Estimates, from a fitted model

ML-estimated electron affinity EA [eV]
GdLi3Sb2 (P-3m1, #164): 3.42
Nb0.6768Ta0.4512O2: 3.91
Br12CoSb3: 4.23
Ca3CdEr2S4Se3: 3.28
Br3H5MoN2S: 4.44
P4Y: 3.93
BRbSTe: 2.43
CuErSe2: 3.34